{"formula": "Mn(HF2)2", "sg": "Fddd", "case": "sulfur at the fluorine position", "xc": "ML-HSE", "remark": "further charges may be stable", "transition level ε(-1/0) measured from the VBM [eV]": 3.18}
{"formula": "BaMoF5", "sg": "C2/c", "xc": "ML-HSE", "high-frequency relative permittivity": 2.15}